Estimates for ideal, clean interfaces

- Ta₂N(0001) covered by Ti₂GaN(0001): surrogate r2SCAN+rVV10 work of separation 6.37 J/m²
- MgB₉N(0001) covered by ScRh₃(111): surrogate r2SCAN+rVV10 (remark: this method failed a lab check: work of separation) work of separation 5.19 J/m²